ML-r²SCAN gives amorphous B49La27Zr24 (remark: a learned potential made the glass; the modulus is about 15% above a fully relaxed glass's) a Young's modulus of 72 GPa.
ML-r²SCAN+rVV10 gives a-BaO-HfO2-TeO2-ZrO2 (molar ratio 42:23:19:16) (remark: a learned potential made the glass) a Young's modulus of 56 GPa.
ML-r²SCAN+rVV10 gives amorphous Sn36Te64 (remark: a learned potential made the glass) a Young's modulus of 24 GPa.
ML-r²SCAN+rVV10 gives amorphous Zr80Nb10Ga10 oxide (remark: a learned potential made the glass) a Young's modulus of 133 GPa.
ML-r²SCAN+rVV10 predicts that amorphous Si46Hf24Y22Ti8 oxide (remark: a learned potential made the glass) has a Young's modulus of 94 GPa.
ML-r²SCAN+rVV10 gives amorphous Se56Zn32Al12 oxide (remark: a learned potential made the glass) a Young's modulus of 49 GPa.
ML-r²SCAN+rVV10 predicts that a-HfO2-TiO2-SiO2-Ta2O5 (molar ratio 76:11.5:8.3:4.2) (remark: a learned potential made the glass) has a Young's modulus of 135 GPa.
ML-r²SCAN+rVV10 predicts that a-Ge38Se32Te30 (remark: a learned potential made the glass) has a Young's modulus of 22 GPa.
ML-r²SCAN+rVV10 predicts that a-ZnO-GeO2-WO3-Al2O3 (molar ratio 60.5:25.6:11.3:2.6) (remark: a learned potential made the glass) has a Young's modulus of 78 GPa.
ML-r²SCAN+rVV10 gives a-SiO2-HfO2-B2O3 (molar ratio 41.7:39.3:19) (remark: a learned potential made the glass) a Young's modulus of 69 GPa.
ML-r²SCAN+rVV10 gives a-Se80Ge14In6 (remark: a learned potential made the glass) a Young's modulus of 15 GPa.
ML-r²SCAN+rVV10 gives a-SnO2-Ga2O3-In2O3 (14.7 mol% Ga2O3 and 13.5 mol% In2O3, balance SnO2) (remark: a learned potential made the glass) a Young's modulus of 125 GPa.